Surrogate-model predictions

cubic PbS (111) with a hexagonal Li$_{3}$P (10$\bar{1}$0) overlayer by ML-estimated r²SCAN+rVV10 -> work of separation per unit area 0.9 J/m^2
cubic PbTe (100) with a cubic GaP (110) overlayer by ML-estimated r²SCAN+rVV10 -> work of separation per unit area 0.4 J/m^2
F-43m LiZnN(110) on F-43m InAs(110) by ML-estimated r²SCAN+rVV10 -> work of separation per unit area 0.86 J/m^2
hexagonal YB$_{2}$ (11$\bar{2}$0) with a CuAu-I-type MnPt (001) overlayer by ML-estimated r²SCAN+rVV10 -> work of separation per unit area 3.17 J/m^2
orthorhombic Si$_{2}$N$_{2}$O (010) with a CaF2-type NiSi$_{2}$ (111) overlayer by ML-estimated r²SCAN+rVV10 (remark: this method failed a lab check: work of separation) -> work of separation per unit area 1.8 J/m^2
Al(001) on KBr(001) (rock salt structure) by ML-estimated r²SCAN+rVV10 (remark: this method failed a lab check: a work of adhesion's change between two substrates) -> interface separation energy 0.27 J/m^2
Fd-3m NdPt2(100) on Pm-3m ErMg(100) by ML-estimated r²SCAN+rVV10 -> work of separation per unit area 3.67 J/m^2
FeB-type ZrGe (001) with an orthorhombic PtGe (001) overlayer by ML-estimated r²SCAN+rVV10 -> work of separation per unit area 2.08 J/m^2
film of Ga (010) on Mg-terminated KMgF$_{3}$ (001) by ML-estimated r²SCAN+rVV10 (remark: this method failed a lab check: a work of adhesion's change between two substrates) -> interface separation energy 0.3 J/m^2
orthorhombic RuSb$_{2}$ (110) with a monoclinic Ta$_{2}$O$_{5}$ (110) overlayer by ML-estimated r²SCAN+rVV10 -> work of separation per unit area 0.61 J/m^2
orthorhombic Bi$_{2}$S$_{3}$ (100) with a tetragonal AlGaAs$_{2}$ (112) [zincblende (110)] overlayer by ML-estimated r²SCAN+rVV10 -> work of separation per unit area 0.49 J/m^2
Pm-3m KMgF3(110) on P63mc GaN(11-20) by ML-estimated r²SCAN+rVV10 -> work of separation per unit area 0.91 J/m^2